Estimated by a model fitted to DFT

zincite (ZnO), substitutional Nb on the Zn sublattice paired with substitutional Sn on the Zn sublattice by ML-estimated HSE06 (remark: shallow levels aren't counted) => transition level above valence band (+3/+2) 1.72 eV
α-quartz SiO2 (P3221), nearest-neighbor pair of interstitial Na and substitutional Mg on the Si sublattice by ML-predicted HSE06 (remark: shallow levels aren't counted) => thermodynamic charge transition level (0/-1) from the valence band 2.1 eV
4H-SiC, O substituting for C immediately neighbouring substitutional F on the C site by ML-HSE06 (remark: shallow levels aren't counted) => +5/+3 transition level relative to the CBM (downward) 2.97 eV
bixbyite Sc2O3, +4 state of Mn(i) by estimated r2SCAN => activation energy for migration 1.87 eV
diamond cubic Si, nitrogen replacing a silicon atom paired with palladium at a silicon site by ML-HSE06 => E_B (neutral) 1.55 eV
wurtzite AlN, N at an interstitial site in the first coordination shell of Si on the N sublattice by ML-HSE06 (remark: shallow levels aren't counted) => +3/+2 level relative to the VBM 1.24 eV
cubic Y2O3 (Ia-3), substitutional Ti on the Y site next to S occupying one O site by surrogate HSE06 (remark: shallow levels aren't counted) => transition level for +3/+1 relative to the VBM 1.58 eV
litharge-type SnO, P_Sn-V_O complex by ML-estimated HSE06 (remark: shallow levels aren't counted) => transition level above valence band (+1/-1) 0.57 eV
bixbyite In2O3 (Ia-3), complex of Cl replacing an O atom and substitutional Mo on the In sublattice by ML-estimated HSE06 => charge-conserving binding energy for Cl_O(+1) + Mo_In(+2) → Cl_O–Mo_In(+3) -0.97 eV
zinc-blende ZnS, Ge on Zn moving with a neighbouring V_Zn [0] by ML-estimated r2SCAN => hopping barrier for long-range diffusion 1.8 eV
HfZrO4 (Pc), 1NN complex of one B atom in place of a host Hf atom with one Ti atom in place of a host Hf atom, an ordered alloy by ML-estimated HSE06 => complex binding energy for total charge +1 0.45 eV
GaN (P63mc), vacancy-mediated Fe diffusion, wurtzite, on Ga's site, paired with a vacancy of Ga, charge -4 by ML-r2SCAN => diffusion barrier 2.03 eV
Al2O3 (R-3c), interstitial Pt diffusion, corundum, charge +1 by ML-estimated HSE06 => energy barrier for diffusion (excluding formation) 1.77 eV
Si2N2O (Cmc21), first-neighbour pair formed by the Ni interstitial and the O vacancy by ML-predicted HSE06 (remark: shallow levels aren't counted) => ε(+2/+1) − E_V 0.42 eV
monoclinic HfO2, one B atom in place of a host Hf atom as a nearest neighbour of an interstitial F atom by ML-HSE06 => complex binding energy for total charge -4 0.03 eV
zinc-blende InP, Nb on In's site next to Ni on In's site by surrogate HSE06 (remark: shallow levels aren't counted) => +1/0 level below the conduction band minimum 0.36 eV
rhombohedral perovskite LaAlO3, substitutional Mo on the Al site as a nearest neighbour of an extra N atom between lattice sites by surrogate HSE06 => fixed-charge binding energy (q = +6) -1.4 eV
TaN (P-6m2), Sn hopping via vacancies, WC-type, on N's site, paired with a vacancy of N by ML-predicted r2SCAN => long-range migration barrier 5.33 eV
β-Ga2O3, Mo on the Ga sublattice paired with Cl on the O sublattice at nearest-neighbour distance by ML-estimated HSE06 (remark: shallow levels aren't counted) => E_C − ε(+2/+1) 1.61 eV
zinc-blende SiGe, C atom occupying a Ge site next to a Be atom at an interstitial site, an ordered alloy by estimated HSE06 => binding energy evaluated at mid-gap 0.72 eV
ZrSiO4, Hf interstitial in charge state +2, zircon-type by ML-predicted r2SCAN => activation energy for migration 0.62 eV
periclase (MgO), complex of N at an O site and interstitial Cu by ML-estimated HSE06 => fixed-charge binding energy (q = +3) -0.17 eV
monoclinic ZrO2 (P21/c), complex of C substituting for Zr and F on the O site by surrogate HSE06 => binding energy (positive if they attract) (C_Zr(-4) + F_O(0) → C_Zr–F_O(-4)) 1.37 eV
alpha-Ge, Te-on-Ge substitution and the Be interstitial side by side by ML-HSE06 => complex binding energy for total charge +2 0.56 eV